BaMnN2 in P21/c, (011) surface | ML-r2SCAN meta-GGA | WF: 2.11 eV
Al20Si4Mg15 in I-4m2 | ML-r2SCAN meta-GGA | E_form: 0.02 eV atom⁻¹
Li2CdGeTe2S2 in C2, T = 300 K | ML-r2SCAN meta-GGA | lattice thermal conductivity κl in the absence of isotopic disorder: 3.22 W/(m K)
β-Al1.25Ga0.75O3/β-Al0.75In0.25GaO3 on β-Al0.5In0.25Ga1.25O3(010) | an ML model of a dielectric-dependent hybrid+SOC (remark: this method failed a lab check) | CBM of β-Al0.75In0.25GaO3 relative to β-Al1.25Ga0.75O3: -0.75 eV
Cu3NbS4 in Ama2, Cu_i, at the allowed chemical potentials that minimize its formation energy | ML-r²SCAN+rVV10 with HSE06 band edges (remark: further charges may be stable) | formation energy (EF = Eg/2): 0.79 eV
cubic Pt (111)/monoclinic In2Ge2O7 (110) interface | ML-r²SCAN+rVV10 with HSE06 band edges (remark: this method failed a lab check) | Schottky barrier to the conduction band: 0.74 eV
Si21As29Te50 glass | ML-r²SCAN+rVV10 (remark: a learned potential made the glass) | Young's modulus E: 19.6 GPa
Sr2MgMoO6 in Immm, (011) surface, from the bulk band edges | ML-HSE06 hybrid DFT | ionisation energy: 5.13 eV